{"formula": "Si1−xTix (x = 0.5)/In0.1875Al0.25Ga0.5625As heterostructure on Si(001)", "xc": "ML-HSE06 with spin–orbit coupling", "remark": "this method failed a lab check", "valence band offset (Si0.5Ti0.5 relative to In0.1875Al0.25Ga0.5625As) [eV]": -0.4}
{"formula": "In0.375Al0.625As0.625P0.375/In0.5625Al0.125Ga0.3125P on Si(001)", "xc": "ML-HSE06 with spin–orbit coupling", "remark": "this method failed a lab check", "valence band offset (In0.375Al0.625As0.625P0.375 relative to In0.5625Al0.125Ga0.3125P) [eV]": 0.1}
{"formula": "Al0.0625Ga0.9375N/Mg0.1875Cd0.0625Zn0.75O on AlN(0001)", "xc": "ML-HSE06 with spin–orbit coupling", "remark": "this method failed a lab check", "valence band offset (Al0.0625Ga0.9375N relative to Mg0.1875Cd0.0625Zn0.75O) [eV]": 0.0}
{"formula": "In0.0625Al0.3125Ga0.625As/InAs heterostructure on InP(001)", "xc": "ML-HSE06 with spin–orbit coupling", "remark": "this method failed a lab check", "valence band offset (In0.0625Al0.3125Ga0.625As relative to InAs) [eV]": -0.2}
{"formula": "AlAs/AlAs1−xPx (x = 0.6875) heterostructure on CdS0.125Se0.875(001)", "xc": "ML-HSE06 with spin–orbit coupling", "remark": "this method failed a lab check", "valence band offset (AlAs relative to AlAs0.3125P0.6875) [eV]": 0.1}
{"formula": "AlxGa1−xSb (x = 0.8125)/In0.9375Al0.0625As0.125P0.875 heterostructure on InAs(001)", "xc": "ML-HSE06 with spin–orbit coupling", "remark": "this method failed a lab check", "valence band offset (Al0.8125Ga0.1875Sb relative to In0.9375Al0.0625As0.125P0.875) [eV]": 0.5}
{"formula": "CdxMg1−xSe (x = 0.75)/In0.625Ga0.375As0.625Sb0.375 heterostructure on GaSb(001)", "xc": "ML-HSE06 with spin–orbit coupling", "remark": "this method failed a lab check", "valence band offset (Cd0.75Mg0.25Se relative to In0.625Ga0.375As0.625Sb0.375) [eV]": -1.3}
{"formula": "In0.75Al0.25P/In0.375Ga0.625As on InP(110)", "xc": "ML-HSE06 with spin–orbit coupling", "remark": "this method failed a lab check", "valence band offset (In0.75Al0.25P relative to In0.375Ga0.625As) [eV]": -0.5}
{"formula": "AlxGa1−xAs (x = 0.4375)/InxGa1−xAs (x = 0.125) heterostructure on GaAs(001)", "xc": "ML-HSE06 with spin–orbit coupling", "remark": "this method failed a lab check", "valence band offset (Al0.4375Ga0.5625As relative to In0.125Ga0.875As) [eV]": -0.3}
{"formula": "In0.8125Ga0.1875As/In0.6875Al0.1875Ga0.125P on InP(001)", "xc": "ML-HSE06 with spin–orbit coupling", "remark": "this method failed a lab check", "valence band offset (In0.8125Ga0.1875As relative to In0.6875Al0.1875Ga0.125P) [eV]": 0.5}
{"formula": "Zn0.375Mg0.625S/Al0.875Ga0.125P on GaAs(001)", "xc": "ML-HSE06 with spin–orbit coupling", "remark": "this method failed a lab check", "valence band offset (Zn0.375Mg0.625S relative to Al0.875Ga0.125P) [eV]": -1.4}
{"formula": "AlxGa1−xAs (x = 0.1875)/MgSe1−xTex (x = 0.0625) heterostructure on GaAs(110)", "xc": "ML-HSE06 with spin–orbit coupling", "remark": "this method failed a lab check", "valence band offset (Al0.1875Ga0.8125As relative to MgSe0.9375Te0.0625) [eV]": 1.4}
{"formula": "Al0.4375Ga0.5625P0.6875Sb0.3125/GaAs1−xSbx (x = 0.4375) heterostructure on GaAs(001)", "xc": "ML-HSE06 with spin–orbit coupling", "remark": "this method failed a lab check", "valence band offset (Al0.4375Ga0.5625P0.6875Sb0.3125 relative to GaAs0.5625Sb0.4375) [eV]": -0.6}
{"formula": "In0.9375Ga0.0625As0.5625Sb0.4375/In0.3125Al0.6875As0.75Sb0.25 on AlSb(001)", "xc": "ML-HSE06 with spin–orbit coupling", "remark": "this method failed a lab check", "valence band offset (In0.9375Ga0.0625As0.5625Sb0.4375 relative to In0.3125Al0.6875As0.75Sb0.25) [eV]": 0.3}
{"formula": "AlxGa1−xAs (x = 0.375)/AlAs1−xPx (x = 0.6875) heterostructure on GaAs(001)", "xc": "ML-HSE06 with spin–orbit coupling", "remark": "this method failed a lab check", "valence band offset (Al0.375Ga0.625As relative to AlAs0.3125P0.6875) [eV]": 0.6}
{"formula": "In0.1875Al0.8125P/In0.125Al0.875As0.125P0.875 on AlP(110)", "xc": "ML-HSE06 with spin–orbit coupling", "remark": "this method failed a lab check", "valence band offset (In0.1875Al0.8125P relative to In0.125Al0.875As0.125P0.875) [eV]": -0.1}
{"formula": "Zn0.75Cd0.25S0.5Te0.5/In0.875Ga0.125As0.3125P0.6875 heterostructure on GaAs(001)", "xc": "ML-HSE06 with spin–orbit coupling", "remark": "this method failed a lab check", "valence band offset (Zn0.75Cd0.25S0.5Te0.5 relative to In0.875Ga0.125As0.3125P0.6875) [eV]": -0.2}
{"formula": "AlxGa1−xSb (x = 0.25)/In0.75Al0.25As0.5P0.5 heterostructure on AlAs0.25Sb0.75(001)", "xc": "ML-HSE06 with spin–orbit coupling", "remark": "this method failed a lab check", "valence band offset (Al0.25Ga0.75Sb relative to In0.75Al0.25As0.5P0.5) [eV]": 0.8}
{"formula": "In0.6875Ga0.3125As0.3125P0.6875/Hg0.1875Mg0.8125S on Hg0.1875Mg0.8125S(001)", "xc": "ML-HSE06 with spin–orbit coupling", "remark": "this method failed a lab check", "valence band offset (In0.6875Ga0.3125As0.3125P0.6875 relative to Hg0.1875Mg0.8125S) [eV]": 1.7}
{"formula": "GaAs1−xSbx (x = 0.3125)/AlAs1−xSbx (x = 0.5) heterostructure on In0.82Al0.18As(001)", "xc": "ML-HSE06 with spin–orbit coupling", "remark": "this method failed a lab check", "valence band offset (GaAs0.6875Sb0.3125 relative to AlAs0.5Sb0.5) [eV]": 0.5}
{"formula": "AlxGa1−xN (x = 0.5)/InxAl1−xN (x = 0.25) heterostructure on ZnO(0001)", "xc": "ML-HSE06 with spin–orbit coupling", "remark": "this method failed a lab check", "valence band offset (Al0.5Ga0.5N relative to In0.25Al0.75N) [eV]": 0.0}
{"formula": "HgxMg1−xSe (x = 0.625)/AlAs1−xPx (x = 0.375) heterostructure on ZnS0.75Te0.25(110)", "xc": "ML-HSE06 with spin–orbit coupling", "remark": "this method failed a lab check", "valence band offset (Hg0.625Mg0.375Se relative to AlAs0.625P0.375) [eV]": 0.2}
{"formula": "ZnS0.625Te0.375/Al0.25Ga0.75As0.4375Sb0.5625 on InP(001)", "xc": "ML-HSE06 with spin–orbit coupling", "remark": "this method failed a lab check", "valence band offset (ZnS0.625Te0.375 relative to Al0.25Ga0.75As0.4375Sb0.5625) [eV]": -0.8}
{"formula": "AlxGa1−xP (x = 0.8125)/AlxGa1−xP (x = 0.0625) heterostructure on GaP(001)", "xc": "ML-HSE06 with spin–orbit coupling", "remark": "this method failed a lab check", "valence band offset (Al0.8125Ga0.1875P relative to Al0.0625Ga0.9375P) [eV]": -0.4}
{"formula": "InxAl1−xAs (x = 0.5625)/InxGa1−xAs (x = 0.75) heterostructure on InP(001)", "xc": "ML-HSE06 with spin–orbit coupling", "remark": "this method failed a lab check", "valence band offset (In0.5625Al0.4375As relative to In0.75Ga0.25As) [eV]": -0.3}
{"formula": "Si1−xGex (x = 0.96875)/InxAl1−xP (x = 0.9375) heterostructure on CdS(001)", "xc": "ML-HSE06 with spin–orbit coupling", "remark": "this method failed a lab check", "valence band offset (Si0.03125Ge0.96875 relative to In0.9375Al0.0625P) [eV]": 1.1}
{"formula": "MgS0.5Te0.5/In0.5Al0.5As0.4375Sb0.5625 on InAs(001)", "xc": "ML-HSE06 with spin–orbit coupling", "remark": "this method failed a lab check", "valence band offset (MgS0.5Te0.5 relative to In0.5Al0.5As0.4375Sb0.5625) [eV]": -1.3}
{"formula": "MgS1−xSex (x = 0.8125)/InxAl1−xAs (x = 0.75) heterostructure on GaAs(110)", "xc": "ML-HSE06 with spin–orbit coupling", "remark": "this method failed a lab check", "valence band offset (MgS0.1875Se0.8125 relative to In0.75Al0.25As) [eV]": -2.0}
{"formula": "CdS/InxGa1−xAs (x = 0.6875) heterostructure on InSb(110)", "xc": "ML-HSE06 with spin–orbit coupling", "remark": "this method failed a lab check", "valence band offset (CdS relative to In0.6875Ga0.3125As) [eV]": -1.1}
{"formula": "Si0.09375Ge0.8125Sn0.09375/GaAs1−xSbx (x = 0.75) heterostructure on Si0.25Ge0.75(001)", "xc": "ML-HSE06 with spin–orbit coupling", "remark": "this method failed a lab check", "valence band offset (Si0.09375Ge0.8125Sn0.09375 relative to GaAs0.25Sb0.75) [eV]": -0.2}
{"formula": "GaAs1−xPx (x = 0.8125)/AlxGa1−xAs (x = 0.75) heterostructure on GaAs(110)", "xc": "ML-HSE06 with spin–orbit coupling", "remark": "this method failed a lab check", "valence band offset (GaAs0.1875P0.8125 relative to Al0.75Ga0.25As) [eV]": 0.2}
{"formula": "In0.875Ga0.125P0.6875Sb0.3125/GaSb on InAs0.875P0.125(001)", "xc": "ML-HSE06 with spin–orbit coupling", "remark": "this method failed a lab check", "valence band offset (In0.875Ga0.125P0.6875Sb0.3125 relative to GaSb) [eV]": -0.5}